orthorhombic CaMnO<sub>3</sub>(001)/cubic AlN(110) interface by ML-r²SCAN+rVV10 (remark: this method failed a lab check) -> work of separation 2.72 J/m²
lithium chromium titanium sulfide Li<sub>2</sub>Cr<sub>2</sub>TiS<sub>6</sub> in C2/m, No. 12 by ML-DFT (r2SCAN) -> hole mass 1.00 m_e
CsLi<sub>2</sub>AcBi<sub>2</sub> intermetallic in I-42m, No. 121 by ML-r²SCAN+rVV10 -> bulk modulus 24.7 GPa
Cs2CuP2S6 in P21/c by ML-r²SCAN+rVV10 -> mean electron mass 9.9 electron masses